Estimates for ideal, clean interfaces

{"formula": "Lu(0001) [P63/mmc]/HoTe(100) [Fm-3m]", "xc": "ML-predicted r2SCAN+rVV10", "interfacial work of separation [J m⁻²]": 1.8}
{"formula": "CoPt(100) [P4/mmm]/Pd7Se2(001) [P21/c]", "xc": "ML-predicted r2SCAN+rVV10", "interfacial work of separation [J m⁻²]": 3.3}
{"formula": "NbP(103) [I41md]/BN(0001) [P63/mmc]", "xc": "ML-predicted r2SCAN+rVV10", "remark": "this method failed a lab check: work of separation", "interfacial work of separation [J m⁻²]": 0.3}
{"formula": "Co(111) [Fm-3m]/CaMg2N2(10-11) [P-3m1]", "xc": "ML-predicted r2SCAN+rVV10", "remark": "this method failed a lab check: work of separation", "interfacial work of separation [J m⁻²]": 1.2}
{"formula": "Pbca ZnSb(100) on F-43m BeTe(100)", "xc": "ML-predicted r2SCAN+rVV10", "interfacial work of separation [J m⁻²]": 0.8}
{"formula": "P-3m1 SrMg2N2(0001) on Fdd2 PdF4(100)", "xc": "ML-predicted r2SCAN+rVV10", "interfacial work of separation [J m⁻²]": 4.6}
{"formula": "P-6m2 TaN(10-10) on R-3m PtCoO2(0001)", "xc": "ML-predicted r2SCAN+rVV10", "interfacial work of separation [J m⁻²]": 4.1}
{"formula": "Ru(0001)/Co2Si-structured Ni2Si(100) interface", "xc": "ML-predicted r2SCAN+rVV10", "remark": "this method has passed no lab check, and failed one on pairs that react", "interfacial work of separation [J m⁻²]": 4.4}
{"formula": "WB(001) [I41/amd]/CoSi(100) [P213]", "xc": "ML-predicted r2SCAN+rVV10", "interfacial work of separation [J m⁻²]": 3.9}
{"formula": "P63/mmc Ta2GaC(0001) on P63/mmc Hf(0001)", "xc": "ML-predicted r2SCAN+rVV10", "interfacial work of separation [J m⁻²]": 5.2}
{"formula": "NiSi2(111) [Fm-3m]/Ar(111) [Fm-3m]", "xc": "ML-predicted r2SCAN+rVV10", "remark": "this method failed a lab check: work of separation", "interfacial work of separation [J m⁻²]": 0.2}
{"formula": "PbSb2O6(11-20) [P-31m]/YAlO3(110) [Pnma]", "xc": "ML-predicted r2SCAN+rVV10", "interfacial work of separation [J m⁻²]": 2.3}
{"formula": "Y2BiO2(001) [I4/mmm]/BaMoO3(100) [Pm-3m]", "xc": "ML-predicted r2SCAN+rVV10", "interfacial work of separation [J m⁻²]": 2.4}
{"formula": "PrMg(110) [Pm-3m]/BaSe(100) [Fm-3m]", "xc": "ML-predicted r2SCAN+rVV10", "remark": "this method failed a lab check: work of separation", "interfacial work of separation [J m⁻²]": 0.6}
{"formula": "ScB12(110) [Fm-3m]/HgI2(001) [P42/nmc]", "xc": "ML-predicted r2SCAN+rVV10", "remark": "this method failed a lab check: work of separation", "interfacial work of separation [J m⁻²]": 1.1}
{"formula": "Fd-3m LaNi2(111) on Pm-3m HoHg(111)", "xc": "ML-predicted r2SCAN+rVV10", "interfacial work of separation [J m⁻²]": 2.8}